In1 Li3 O8 V2 [P4<sub>3</sub>32] was studied in ML-HSE, where its predicted electronic band gap equals 5.0 eV.
Within ML-HSE, BaCuMnTe3 [Cmce] is found to have a predicted electronic band gap of 0.0 eV.
Be2 F8 Rb1 Tl1 [P1] was studied in ML-HSE, where its predicted electronic band gap equals 5.3 eV.
Within ML-HSE, Ag1 Na2 S2 Tl1 [P3m1] is found to have a predicted electronic band gap of 1.7 eV.